Surrogate-model predictions for real and hypothetical materials:

We ran ML-r2SCAN with HSE06 band edges on Ge on the P site in orthorhombic CoPbP14 (Pnma, No. 62) (in the growth that favours it most) (remark: further charges may be stable) and found that its formation energy with Fermi level in mid gap is 0.6 eV.
When a film of RbYS2(10-11) [R-3m] on BeSe(111)A [F-43m] is calculated with ML-r2SCAN+rVV10 (remark: this method failed a lab check), the work of separation is 0.7 J/m².
We ran ML-r2SCAN meta-GGA on a neutral Si vacancy defect in triclinic NiGe2SiO7 (P1, No. 1) (Si-rich) and found that its defect formation energy is 12.9 eV.
We ran ML-r2SCAN meta-GGA on Ba12Hf6Zr5OsO36 (P-3m1) and found that its electronic permittivity is 4.7.
We ran ML-r2SCAN+rVV10 on the Sb(0001)/1L-HfS2 junction and found that its unrelaxed work of separation is 0.3 J/m².
When Y2O3(110) [Ia-3] with a Be(0001) [P6_3/mmc] overlayer is calculated with ML-r2SCAN+rVV10 with HSE06 band edges (remark: this method failed a lab check), the electron barrier is 1.8 eV.
When Ag4TaO5 (P42/m) is calculated with ML-r2SCAN, quasi-harmonic to first order, the mean linear thermal expansion at 300 K by r2SCAN is 9 10⁻⁶/K.
When Re(0001)/Ca-terminated orthorhombic perovskite-structured CaTiO3(010) is calculated with ML-r2SCAN+rVV10 with HSE06 band edges, the electron barrier is 0.7 eV.
When cubic ordered Hg0.125Cd0.875Te (F-43m, No. 216) is calculated with ML-r2SCAN+rVV10, the mean linear thermal expansion at 300 K is 4 ppm/K.
We ran an ML model of a learned potential on amorphous (SiO2)0.8(MgO)0.2 and found that its density is 2.3 g/cm³.
We ran ML-r2SCAN meta-GGA on orthorhombic Ca10PdPt7Au2 (F222, No. 22) and found that its energy of formation is -0.9 eV per atom.
When monoclinic Zn2Si5O12 (C2, No. 5) is calculated with ML-r2SCAN meta-GGA, the hole mass is 7 m_e.
When La2Sn2O5 (P-4m2) (at 300 K) is calculated with ML-r2SCAN meta-GGA, the isotopically pure lattice thermal conductivity is 3 W/(m K).
When K dissolved in Pd at 550 K is calculated with ML-r2SCAN meta-GGA, the free energy of segregation to grain boundaries is -1.0 eV.
When monoclinic AlGa14BiAs14 (Cm, No. 8) (at 300 K) is calculated with ML-r2SCAN meta-GGA, the isotopically pure lattice thermal conductivity is 17 W/(m K).
When the interface between AuBa and HfO2, with 7 O/nm² at the interface is calculated with ML-r2SCAN meta-GGA (remark: a learned potential made the glass; this method failed a lab check), the effective work function is 3.9 eV.
We ran ML-r2SCAN+rVV10 on monoclinic C6H4Cl3N (P2_1, No. 4) and found that its shear modulus is 5 GPa.
When O on the P site in orthorhombic CdP2 is calculated with ML-DD-RSH-CAM (remark: further charges may be stable), the transition level above valence band (+1/0) is 1.1 eV.
When the orthorhombic ordered Sr0.5Ca0.5ZrO3(100) surface (Imm2, No. 44) is calculated with ML-RPBE, the adsorption energy of O by RPBE is 1.9 eV.
We ran ML-r2SCAN meta-GGA on amorphous Ni52Si33B15 (remark: a learned potential made the glass) and found that its density is 6.5 g/cm³.
When Ti(0001)/TiO2(101) (rutile type) is calculated with ML-r2SCAN+rVV10 with HSE06 band edges, the electron barrier is 0.4 eV.
We ran ML-r2SCAN+rVV10 on BeGaSnSb3 (Imm2) (remark: without LO-TO splitting) and found that its top optical phonon is 492 cm⁻¹.
We ran ML-r2SCAN meta-GGA on rhombohedral Ba24TiNb15O64 (R3m, No. 160) and found that its predicted band gap is 0.0 eV.
When tetragonal CPN3 (P4_3, No. 78) is calculated with ML-r2SCAN meta-GGA, the bulk modulus is 28 GPa.
When 2L-Nb2KTe4 is calculated with ML-r2SCAN+rVV10 (remark: this method failed a lab check), the work of separation is 0.38 J/m².
When monoclinic Sc9Nb3Ga8Mo12 (Pm, No. 6) is calculated with ML-r2SCAN meta-GGA, the bulk modulus is 141 GPa.
We ran ML-r2SCAN meta-GGA on trigonal Tl2HfF6 (P-3m1, No. 164) and found that its electronic permittivity by r2SCAN is 2.9.
When S on the F site in cubic Rb2PdF6 (Fm-3m, No. 225) (in the growth that favours it most) is calculated with ML-r2SCAN with HSE06 band edges (remark: further charges may be stable), the formation energy with Fermi level in mid gap is 2.3 eV.
When Ca on Os's site in Ca2OsO6 (P42/mnm) is calculated with ML-r2SCAN with HSE06 band edges (remark: further charges may be stable), the transition level above valence band (0/-1) is 1.3 eV.
When N on the S site in monoclinic Cu2CdSiSe2S2 (C2, No. 5) is calculated with ML-HSE06 hybrid DFT (remark: further charges may be stable), the transition level above valence band (0/-1) is 0.5 eV.
When Sr and Sn on each other's sites in SrSnV2WO11 (Cc) (charge: 0) is calculated with ML-r2SCAN meta-GGA, the energy to exchange two nearby atoms is 2.8 eV.
When amorphous Si17Sb7As8Se68 is calculated with ML-r2SCAN+D3 (remark: a learned potential made the glass), the predicted gap without tail states is 1.9 eV.